Hf3N4 (hafnium(IV) nitride) (I-43d), (211) slab by ML-r2SCAN meta-GGA -> specific surface energy 2.2 J/m^2